| compound | space group | case | theory | result |
|---|---|---|---|---|
| Ni1 Se3 Si1 | C2/m, No. 12 | calculated at 300 K | ML-r2SCAN+rVV10 | lattice contribution to thermal conductivity in the isotopically pure limit 10.5 W/(m K) |
| As1 S2 | P21/c, No. 14 | temperature: 300 | ML-r2SCAN+rVV10 | isotope-pure κph at T = 300 K, averaged over directions (BTE, r2SCAN) 1.36 W/(m K) |
| Na2LiTaNb2O6 | Cmcm | - | ML-r²SCAN | isotope-pure κph at T = 300 K, averaged over directions (BTE, r2SCAN) 18.1 W/(m K) |
| Ba1 Ca10 Mg5 Sr2 Te18 | C2/m, No. 12 | calculated at 300 K | ML-r²SCAN | lattice contribution to thermal conductivity in the isotopically pure limit 2.36 W/(m K) |